Learned estimates of DFT results (not calculations).

compound, method, remark, work of separation [J/m2]
tetragonal CoPt (001)/cubic MgAl2O4 (110), ML-r²SCAN+rVV10, this method failed a lab check, 1.6
cubic Nb3Au (111)/orthorhombic Ca2Si (001), ML-r²SCAN+rVV10, this method failed a lab check, 2.4
tetragonal Gd2BiO2 (103)/cubic AlAs (110), ML-r²SCAN+rVV10, this method failed a lab check, 1.0
cubic PaIr3 (100)/tetragonal CuAlS2 (101), ML-r²SCAN+rVV10, this method failed a lab check, 2.4